A fitted model's guesses for real and hypothetical materials (not calculations).

ordered Sr₀.₄Ca₀.₆Pd₃O₄ (R-3m, rhombohedral), neutral vacancy on the O sublattice (V_O), in the oxygen-rich limit
functional: ML-r²SCAN
E_form: 2.52 eV

amorphous S32Si8Te53Se7
functional: ML-r2SCAN+D3
remark: a learned potential made the glass
ΔE_form: -0.06 eV/atom

CRh₂ (Fd-3m, cubic), neutral vacancy on the C sublattice (V_C), in the carbon-rich limit
functional: ML-r²SCAN
E_form: -0.14 eV

Bi₃Hf electrode on amorphous zirconia
functional: ML-r²SCAN
remark: a learned potential made the glass
unrelaxed interfacial separation energy per unit area: 1.17 J/m2

Fe₄TiYb (F-43m, cubic), (Yb_Ti + Ti_Yb) defect complex, charge: 0
functional: ML-r²SCAN
energy required to interchange two atoms on nearby lattice sites: 0.40 eV

Ge₂Na₅ (R-3m, rhombohedral)
functional: ML-r²SCAN
heat of formation: -0.11 eV/atom

amorphous La55B26Ti19 oxide
functional: ML-r2SCAN with HSE06's shift
remark: a learned potential made the glass; this method failed a lab check
predicted Tauc optical gap: 4.69 eV

Mo₃O₁₂Pr₂ (C2/c, monoclinic)
functional: ML-r2SCAN+U
K_0: 69 GPa